Estimates from a network trained on simulations for possibly hypothetical materials (not calculations).

At the ML-r2SCAN level, the (10-10) surface of YSiO3F (P-62c) (from the bulk band edges) shows an ionisation energy of 7.38 eV.

According to ML-r2SCAN, the (001) surface of ScCuRaSe3 (Cmcm) (from the bulk band edges) has an ionisation energy of 4.07 eV.

According to ML-HSE06, the (110) surface of MgTiN2 (Pna21) (from the bulk band edges) has an ionisation energy of 5.03 eV.

According to ML-r²SCAN+rVV10, the (101) surface of SnIn2MgAs4 (I-42m) (from the bulk band edges) has an ionisation energy of 5.02 eV.

According to ML-HSE06, the (011) surface of SnLa2O4 (P21) (from the bulk band edges) has an ionisation energy of 4.53 eV.

At the ML-HSE06 level, the (100) surface of CaLiAs (P4/nmm) (from the bulk band edges) shows an ionisation energy of 3.64 eV.

According to ML-r2SCAN, the (010) surface of IrAgGeS4 (P-1) (from the bulk band edges) has an ionisation energy of 5.64 eV.

At the ML-HSE06 level, the (001) surface of Y2O6Se (C2/c) (from the bulk band edges) shows an ionisation energy of 6.85 eV.

According to ML-r²SCAN+U, the (010) surface of V2W2O7 (C2/m) (from the bulk band edges) has an ionisation energy of 4.43 eV.

According to ML-r²SCAN+rVV10, the (10-14) surface of NaPt2S3 (R-3m) (from the bulk band edges) has an ionisation energy of 5.54 eV.

According to ML-r²SCAN+rVV10, the (11-20) surface of MgCdTeS (R3m) (from the bulk band edges) has an ionisation energy of 5.22 eV.

At the ML-r2SCAN level, the (100) surface of Li7AsN4 (P42/nmc) (from the bulk band edges) shows an ionisation energy of 3.60 eV.

At the ML-HSE06 level, the (100) surface of AgK2SbS3 (P213) (from the bulk band edges) shows an ionisation energy of 5.05 eV.

At the ML-r²SCAN+rVV10 level, the (110) surface of CdBa2Te6As6 (P42/mnm) (from the bulk band edges) shows an ionisation energy of 4.75 eV.

At the ML-HSE06 level, the (100) surface of Bi2Mg5O2 (P4/mmm) (from the bulk band edges) shows an ionisation energy of 3.84 eV.

According to ML-r2SCAN, the (10-1) surface of ReTi3O8 (P2/m) (from the bulk band edges) has an ionisation energy of 5.81 eV.

According to ML-HSE06, the (100) surface of GaC6H2O4N2·2H2O (P-1) (from the bulk band edges) has an ionisation energy of 7.66 eV.

At the ML-HSE06 level, the (331) surface of caesium chloride (Fm-3m) (from the bulk band edges) shows an ionisation energy of 6.76 eV.

At the ML-r2SCAN level, the (21-34) surface of Gd6TeS12 (R-3) (from the bulk band edges) shows an ionisation energy of 5.57 eV.

At the ML-r2SCAN level, the (100) surface of Al2BiBO6 (C2/c) (from the bulk band edges) shows an ionisation energy of 6.45 eV.

At the ML-r²SCAN+rVV10 level, the (110) surface of InSbO3 (C2/c) (from the bulk band edges) shows an ionisation energy of 6.08 eV.

At the ML-r²SCAN+rVV10 level, the (201) surface of BaCa3S4 (Cmmm) (from the bulk band edges) shows an ionisation energy of 4.73 eV.

According to ML-r2SCAN, the (100) surface of BiNbO4 (C2/c) (from the bulk band edges) has an ionisation energy of 5.63 eV.

According to ML-r²SCAN+rVV10, the (10-12) surface of W8Se11S14 (P-3) (from the bulk band edges) has an ionisation energy of 5.37 eV.

At the ML-r2SCAN level, the (110) surface of ordered Ba0.5Ca0.5F2 (Cmcm) (from the bulk band edges) shows an ionisation energy of 7.45 eV.

According to ML-HSE06, the (11-1) surface of TaS4 (C2/c) (from the bulk band edges) has an ionisation energy of 5.02 eV.

At the ML-r²SCAN+rVV10 level, the (0001) surface of Pd2SnO6 (P-31m) (from the bulk band edges) shows an ionisation energy of 8.45 eV.

According to ML-r2SCAN, the (21-30) surface of indium monophosphide (P63mc) (from the bulk band edges) has an ionisation energy of 5.33 eV.

At the ML-HSE06 level, the (001) surface of La3SiN4F (Pnma) (from the bulk band edges) shows an ionisation energy of 3.36 eV.

At the ML-HSE06 level, the (102) surface of Bi2Ni2HfMg (I-42d) (from the bulk band edges) shows an ionisation energy of 3.86 eV.

At the ML-r²SCAN+rVV10 level, the (010) surface of SnBa2S4 (P21/c) (from the bulk band edges) shows an ionisation energy of 5.86 eV.

At the ML-r2SCAN level, the (001) surface of Bi2Ge4O11 (P21/c) (from the bulk band edges) shows an ionisation energy of 6.24 eV.